Ca3Sc3Ga8 (Immm) by ML-r2SCAN → lowest plasmon energy 13 eV
Lu3Mg2ZrTa4N10 (Cm) by ML-r2SCAN → lowest plasmon energy 16 eV
Hf6AlAs2 (P-62m) by ML-r2SCAN → lowest plasmon energy 18 eV
Sr2In3Ge2 (C2/m) by ML-r2SCAN → lowest plasmon energy 12 eV
Sr2AlZn4Au4O (P-4m2) by ML-r2SCAN → lowest plasmon energy 10 eV
Hf3Ga6Cu2MoRh8 (I41md) by ML-r2SCAN → lowest plasmon energy 16 eV
Zr3RhIr2 (Immm) by ML-r2SCAN → lowest plasmon energy 13 eV
K2TaSe2 (P63/mmc) by ML-r²SCAN+rVV10 → lowest plasmon energy 2 eV
LaAuSi3 (I4mm) by ML-r2SCAN → lowest plasmon energy 15 eV
RhCuBi2 (Cmme) by ML-r2SCAN → lowest plasmon energy 15 eV
BeVSe (P31m) by ML-r2SCAN → lowest plasmon energy 19 eV
Sr2CaSn2 (P4/mbm) by ML-r2SCAN → lowest plasmon energy 11 eV
Y8ZnTe4At3 (R-3m) by ML-r²SCAN+rVV10 → lowest plasmon energy 15 eV
Cu3SbS2 (C2/m) by ML-r2SCAN → lowest plasmon energy 18 eV
Sc12Fe4Co3Sn (Pm) by ML-r2SCAN → lowest plasmon energy 14 eV
La8InSb3Te4 (R-3m) by ML-r²SCAN+rVV10 → lowest plasmon energy 11 eV
Y3Ge2 (R-3) by ML-r2SCAN → lowest plasmon energy 14 eV
ScPdNi (Immm) by ML-r2SCAN → lowest plasmon energy 10 eV
Pt2Ge3 (P63/mmc) by ML-r2SCAN → lowest plasmon energy 18 eV
La5Mn3As2P6Pd8 (P4/mmm) by ML-r2SCAN → lowest plasmon energy 15 eV
ScAu3Ag4 (P4/mmm) by ML-r2SCAN → lowest plasmon energy 9 eV
Ti4Fe2SiP (P-3m1) by ML-r2SCAN → lowest plasmon energy 19 eV
TaV2Sb (P4/mbm) by ML-r2SCAN → lowest plasmon energy 21 eV
Ta3Si6Ir2Au (R3m) by ML-r2SCAN → lowest plasmon energy 21 eV
La5Ge4 (Cmce) by ML-r2SCAN → lowest plasmon energy 13 eV
BaPd2Ga5 (Immm) by ML-r2SCAN → lowest plasmon energy 12 eV
Cr2AsSe (P4/mmm) by ML-r2SCAN → lowest plasmon energy 20 eV
MnCuIrSb (F-43m) by ML-r2SCAN → lowest plasmon energy 17 eV
Ni3InSn4Sb (P-3m1) by ML-r2SCAN → lowest plasmon energy 15 eV
SrMg7Ir5 (Imm2) by ML-r2SCAN → lowest plasmon energy 13 eV
Al3ZnGa3 (C2/m) by ML-r2SCAN → lowest plasmon energy 14 eV
Ba3Cu2Nb3 (Cmcm) by ML-r2SCAN → lowest plasmon energy 9 eV